Surrogate-model predictions

- Pbcn Mo2C(101) on Fm-3m GeTe(111): ML-r2SCAN+rVV10 (remark: this method failed a lab check: work of separation) work per unit area to separate the interface into two free surfaces 2.4 J/m^2
- film of Pd7Se2 (001) on ErMg (100): ML-r2SCAN+rVV10 work per unit area to separate the interface into two free surfaces 4.43 J/m^2
- P21/m Pt6Si5(001) on I4/mmm NbPd3(101): ML-r2SCAN+rVV10 work per unit area to separate the interface into two free surfaces 4.3 J/m^2
- film of TbMg (110) on YCu5 (10-10): ML-r2SCAN+rVV10 work per unit area to separate the interface into two free surfaces 2.36 J/m^2
- Pnma PdGe(011) on P-6m2 WC(10-10): ML-r2SCAN+rVV10 work per unit area to separate the interface into two free surfaces 2.15 J/m^2
- film of AlB2-type YSi2 (10-11) on hexagonal Co (10-10): ML-r2SCAN+rVV10 work per unit area to separate the interface into two free surfaces 3.23 J/m^2
- P6/mmm ScB2(0001) on Pm-3n V3Ge(111): ML-r2SCAN+rVV10 work per unit area to separate the interface into two free surfaces 5.64 J/m^2
- C2/m TaSb2(10-1) on Pnnm NiSb2(101): ML-r2SCAN+rVV10 work per unit area to separate the interface into two free surfaces 1.07 J/m^2
- film of NbAs (103) on hexagonal CdSe (11-20): ML-r2SCAN+rVV10 (remark: this method failed a lab check: work of separation) work per unit area to separate the interface into two free surfaces 0.68 J/m^2
- Pnnm NiSb2(101) on F-43m CdSe(110): ML-r2SCAN+rVV10 (remark: this method failed a lab check: work of separation) work per unit area to separate the interface into two free surfaces 0.67 J/m^2
- P63/mmc PtSb(10-10) on I-42m Ag2ZnSnS4(001): ML-r2SCAN+rVV10 (remark: this method failed a lab check: work of separation) work per unit area to separate the interface into two free surfaces 0.79 J/m^2
- Sc (0001) deposited on W5Si3-structured W5Si3 (101): ML-r2SCAN+rVV10 (remark: this method has passed no lab check, and failed one on pairs that react) reversible work per unit area to separate the interface into two free surfaces 4.05 J/m^2
- film of ZrB2 (10-11) on hexagonal Co (10-10): ML-r2SCAN+rVV10 work per unit area to separate the interface into two free surfaces 3.67 J/m^2
- Pm-3m TmTl(111) on P-4m2 Si3Ge(210) [diamond structure (310)]: ML-r2SCAN+rVV10 (remark: this method failed a lab check: work of separation) work per unit area to separate the interface into two free surfaces 2.64 J/m^2
- film of ZnAl2S4 (110) on AlAs (110): ML-r2SCAN+rVV10 work per unit area to separate the interface into two free surfaces 0.72 J/m^2
- film of PrHg (110) on Bi2Sn2O7 (110): ML-r2SCAN+rVV10 (remark: this method failed a lab check: work of separation) work per unit area to separate the interface into two free surfaces 2.66 J/m^2
- Ag (001) deposited on N-terminated TaN (11−21) (ε-TaN type): ML-r2SCAN+rVV10 (remark: this method has passed no lab check, and failed one on pairs that react) reversible work per unit area to separate the interface into two free surfaces 1.68 J/m^2
- film of K2O (111) on PbI2 (0001) [4H polytype]: ML-r2SCAN+rVV10 work per unit area to separate the interface into two free surfaces 0.3 J/m^2
- film of Cu3Al (100) on LiZnN (110): ML-r2SCAN+rVV10 (remark: this method failed a lab check: work of separation) work per unit area to separate the interface into two free surfaces 1.86 J/m^2
- R-3m Ca2PI(0001) on F-43m ZnS(111)B: ML-r2SCAN+rVV10 work per unit area to separate the interface into two free surfaces 0.2 J/m^2
- RuAl (110) deposited on monoclinic tungsten trioxide-structured WO3 (−101): ML-r2SCAN+rVV10 (remark: this method failed a lab check: a work of adhesion's change between two substrates) reversible work per unit area to separate the interface into two free surfaces 1.1 J/m^2
- film of Si2CN4 (100) on CaTe (100): ML-r2SCAN+rVV10 work per unit area to separate the interface into two free surfaces 0.92 J/m^2
- film of WC (10-10) on Ba2ZnSb2 (010): ML-r2SCAN+rVV10 (remark: this method failed a lab check: work of separation) work per unit area to separate the interface into two free surfaces 1.26 J/m^2
- film of WSi2 (001) on Hf2N2S (0001): ML-r2SCAN+rVV10 (remark: this method failed a lab check: work of separation) work per unit area to separate the interface into two free surfaces 2.21 J/m^2